Machine-learning estimates, not calculations

Compound	Symmetry	System	Theory	Remark	Result
Si2N2O	Cmc21	Ga on Si's site next to W on Si's site	ML-predicted HSE06	shallow levels aren't counted	E<sub>c</sub> − ε(0/-) 2.9 eV
β-Ga2O3	C2/m	Be on Ga's site next to interstitial F	ML-HSE06	shallow levels aren't counted	E<sub>c</sub> − ε(0/-) 2.61 eV
rock-salt MgO	-	native O interstitial next to Ti substituting for Mg	ML-estimated HSE06	shallow levels aren't counted	E<sub>c</sub> − ε(-/2-) 0.48 eV